Predictions of a model fitted to DFT for known or invented materials (not simulated directly).

potassium tetrafluoronickelate(II) [C2/m] was studied in ML-r2SCAN+U (remark: without LO-TO splitting), where its top optical phonon equals 466 cm-1.

Within ML-HSE06 hybrid DFT, Mn2LiPS4 [Cc] is found to have an energy of formation of -0.94 eV/atom.

diamond (001) covered by Ta5Si3 was studied in ML-r2SCAN with HSE06 band edges (remark: this method failed a lab check), where its electron barrier equals 4.17 eV.

Within ML-r2SCAN meta-GGA, Nb4In2C3 [P-3m1] is found to have a phonon-limited resistivity at 300 K of 28.6 μΩ cm.

amorphous Fe90Mg10 oxide was studied in ML-r2SCAN meta-GGA (remark: a learned potential made the glass), where its static dielectric constant equals 14.7.

amorphous Si19Se52Te29 was studied in ML-r2SCAN meta-GGA (remark: a learned potential made the glass), where its static dielectric constant equals 11.0.

GaRuRhV [F-43m] was studied in ML-r2SCAN meta-GGA, where its energy of formation equals -0.54 eV/atom.

Within ML-r2SCAN meta-GGA, Mo2SnO8 [C2] is found to have an energy of formation of -1.94 eV/atom.

a crystalline BeCr/HfO2 stack was studied in ML-r2SCAN meta-GGA (remark: a learned potential made the glass), where its unrelaxed work of separation equals 3.02 J/m².

Cu2HgSiTe4 (001) [I-42m]/InF3 (10-14) [R-3c] was studied in ML-r2SCAN+rVV10 with HSE06 band edges, where its valence offset (film less substrate) equals 5.22 eV.

amorphous Pt57Si43 oxynitride with 24% N was studied in ML-r2SCAN meta-GGA (remark: a learned potential made the glass), where its formation energy equals -1.86 eV/atom.

the (1 1 -1) Am2V2O9 surface [C2/c] (from the bulk band edges) was studied in ML-HSE06 hybrid DFT, where its ionization energy equals 7.97 eV.

Mg3CdO4 [Pmn21] was studied in ML-r2SCAN meta-GGA, where its mean electron mass equals 0.35 m_e.

Within ML-r2SCAN+rVV10, BiLaTe3 [R3m] is found to have a mean lattice thermal conductivity with one isotope of each element at 300 K by the Boltzmann equation in r2SCAN of 1.80 W/(m K).

TlFe3V2S8 [P2] was studied in ML-r2SCAN meta-GGA, where its hole mass equals 4.0 m_e.

Within ML-r2SCAN+rVV10, MgSb5I2N9Cl12 [R-3m] (remark: without LO-TO splitting) is found to have a top optical phonon of 1979 cm-1.

Ga2CaTe4 [Cccm] was studied in ML-r2SCAN+rVV10 (remark: without LO-TO splitting), where its top optical phonon equals 244 cm-1.

Si5As6O25 [P-1] was studied in ML-r2SCAN meta-GGA, where its predicted band gap equals 4.12 eV.

The (101) surface of BaGdAgSe3 [Pm] was studied in ML-r2SCAN meta-GGA, where its ionization energy equals 5.17 eV.

the PbZr0.25Sn0.75O3/Sr0.5Pb0.5Zr0.75Sn0.25O3 interface (substrate: BaZrO3(001)) was studied in an ML model of a dielectric-dependent hybrid+SOC (remark: this method failed a lab check), where its hole barrier from the first layer into the second equals -0.05 eV.

the (1 0 0) AlCu2Ba2 surface [Immm] was studied in ML-r2SCAN meta-GGA, where its surface energy equals 0.45 J/m2.

the β-Al0.5In0.25Ga1.25O3/β-Al1.5In0.25Ga0.25O3 interface (substrate: β-AlGaO3(001)) was studied in an ML model of a dielectric-dependent hybrid+SOC (remark: this method failed a lab check), where its electron barrier from the first layer into the second equals 0.72 eV.

largely disordered Ta3Sr on amorphous HfSiO4 with 4.5 O/nm² between them was studied in ML-r2SCAN meta-GGA (remark: a learned potential made the glass; this method failed a lab check), where its effective work function equals 3.67 eV.

SrNi on amorphous Al2O3 was studied in ML-r2SCAN meta-GGA (remark: a learned potential made the glass), where its unrelaxed work of separation equals 2.00 J/m².